These calculated values have been blurred a little, so none is exact

We ran approximate HSE06 on substitutional F on the O sublattice next to a vacancy on the Hf site in monoclinic HfO2 [P21/c] (remark: the host may rearrange around F_O–v_Hf(+2); a lower state of F_O–v_Hf(+2) may be missing; v_Hf(+1) can rearrange into a lower defect; the host may rearrange around v_Hf(+1); a lower state of v_Hf(+1) may be missing) and found that its binding energy (Fermi level at the host's own trapped hole's level) is 0.01 eV.